Compound, Space group, System, Theory, Remark, Result
(001)-oriented C₇H₆N₆O₂ surface, P1, -, ML-r²SCAN, -, E_surf 0.1 J/m²
Pt, Fm-3m, dilute Mn solute, ML-r²SCAN, -, impurity solution energy relative to its pure element -2.2 eV
zinc monoantimonide (ZnSb), Pbca, (111) face, ML-r2SCAN+rVV10, -, ionization potential (IP) 4.5 eV
Hf₄GeP, P4/mcc, -, ML-r²SCAN, -, ħω_p 3.6 eV
hafnium trisulfide (HfS₃), P2₁/m, F at the S position, ML-r2SCAN+rVV10 with HSE06 band edges, further charges may be stable, (0/+) CTL above the VBM 1.9 eV
zirconia with a crystalline PdN metal gate, -, -, ML-r²SCAN, a learned potential made the glass; this method failed a lab check, gate electrode EWF 4.5 eV
non-crystalline Ge₃₉Se₃₇La₂₄, -, -, ML-r2SCAN with HSE06's shift, a learned potential made the glass; this method failed a lab check, predicted Tauc gap energy ET 1.4 eV
film of hexagonal molybdenum diselenide (0001) on rhombohedral strontium cyanamide (011̄2), -, -, ML-r2SCAN+rVV10 with HSE06 band edges, -, valence band offset ΔEv (positive if lower in SrCN₂) 0.0 eV
cobalt disilicide (CoSi₂), Cmce, (110) face, ML-r²SCAN, -, workfunction 5.0 eV
TlNbOI₄, C2, "neutral vacant O site, O-rich", ML-r2SCAN+rVV10, -, formation energy 4.9 eV
V₂Pd₃Ga, Fmmm, -, ML-r²SCAN, -, ħω_p 2.6 eV
Mn₃Zn₂In₅, Pmn2₁, -, ML-r²SCAN, -, αV/3 at 300 K 21 ppm/K
Zr₄Ti₄Nb₈Cd₃Si₃C₂, P4mm, -, ML-r²SCAN, -, ħω_p 2.8 eV
(101̄)-oriented SrSe₅ surface, C2, -, ML-r²SCAN, -, E_surf 0.2 J/m²
Cu₂CaSnTe₂Se₂, C2, "neutral vacant Ca site, Ca-rich", ML-r²SCAN, -, formation energy 4.3 eV
CrH₁₆C₁₁Br₂N₅Cl, Cm, -, ML-r2SCAN+rVV10, -, predicted VBM–CBM gap 1.3 eV
NaAgSnS3, Cc, Sn vacancy, ML-DD-RSH-CAM, further charges may be stable, (-/0) CTL above the VBM 1.8 eV
NiPd3P2, R-3, -, ML-GGA-PBEsol, -, ρ(300 K) 49 micro-ohm cm
"non-crystalline Ta₂O₅-GeO₂-HfO₂ (30.2 mol% GeO₂ and 25.9 mol% HfO₂, balance Ta₂O₅)", -, -, ML-r2SCAN+rVV10, a learned potential made the glass, Young's modulus (Y) 91 GPa
(110)-oriented Ta₂NbAu surface, Fm3̄m, -, an ML model of the study of adsorption in HSE06+D4 (starting from r2SCAN's structures), -, energy change on hydrogen adsorption using the HSE06 hybrid functional with Grimme's D4 dispersion -1.2 eV
CsCaScCl₆, C2, -, ML-r2SCAN+U+rVV10, -, effective mass of a hole (m*h) 10 m₀
Ba₃SrNb₂O₉, P2₁, Cr at the Sr position, ML-HSE, further charges may be stable, (-/0) CTL above the VBM 4.1 eV
(111̄)-oriented Na₃SnCl₇ surface, Cm, -, ML-r2SCAN+rVV10, -, E_surf 0.2 J/m²
MoY₆Pd, P4/mmm, -, ML-r²SCAN, -, ħω_p 2.1 eV